Estimated by a model fitted to DFT

Crystal  Space group  System  Theory  Result
α-quartz silica  P3_221  silicon-site sodium adjacent to oxygen-site tellurium (Na_Si–Te_O)  ML-HSE  binding energy (positive if they attract) (Fermi level at the valence band's top) 7.43 eV
corundum (alumina)  -  aluminum-site hafnium adjacent to a carbon interstitial (Hf_Al–C_i)  ML-HSE  binding energy (positive if they attract) (Hf_Al(+1) + C_i(0) → Hf_Al–C_i(+1)) 0.91 eV
4H-silicon carbide  -  silicon-site beryllium adjacent to silicon-site sulfur (Be_Si–S_Si)  ML-estimated HSE  binding energy (positive if they attract) (Fermi level at the conduction band's bottom) 0.54 eV
wurtzite gallium nitride  P6_3mc  nitrogen-site fluorine adjacent to nitrogen-site iodine (F_N–I_N)  estimated HSE  binding energy (positive if they attract) (F_N(0) + I_N(0) → F_N–I_N(0)) 1.07 eV
m-hafnium oxide  -  hafnium-site beryllium adjacent to a fluorine interstitial (Be_Hf–F_i)  ML-estimated HSE  binding energy (positive if they attract) (Be_Hf(0) + F_i(-1) → Be_Hf–F_i(-1)) 1.98 eV